ML-DFT-r2SCAN gives the Tl₃Ni–ZrO₂ interface (remark: a learned potential made the glass; this method failed a lab check) an effective gate work function φ_m,eff of 3.9 eV.

ML-DFT-r2SCAN gives the Sr–SiO₂ interface (remark: a learned potential made the glass; this method failed a lab check) an effective gate work function φ_m,eff of 2.9 eV.